Machine-learning estimates, not calculations

crystal	theory	remark	work of separation [J/m²]
HfMo2(111) (Fd-3m) on Ti2GaC(0001) (P6_3/mmc)	estimated r²SCAN+rVV10	-	5.5
C2/m Nb2Se(001) on Pnma NiGe(011)	estimated r²SCAN+rVV10	-	1.3
YOF(0001) (R-3m) on BaF2(111) (Fm-3m)	estimated r²SCAN+rVV10	-	0.5
SrPd2(100) (Fd-3m) on Hf3Al3C5(0001) (P6_3/mmc)	estimated r²SCAN+rVV10	-	3.1
N-terminated Ta2N(0001) (ε-Fe2N type)–W(110) interface	estimated r²SCAN+rVV10	this method has passed no lab check, and failed one on pairs that react	4.2
Ir2Si(001) (Pnma) on Cs2S3(110) (Cmc2_1)	estimated r²SCAN+rVV10	this method failed a lab check: work of separation	0.9
KAlF4(102) (P4/mbm) on MgMoN2(0001) (P6_3/mmc)	estimated r²SCAN+rVV10	-	1
MnAl(001) (P4/mmm) on Pt(110) (Fm-3m)	estimated r²SCAN+rVV10	-	5.5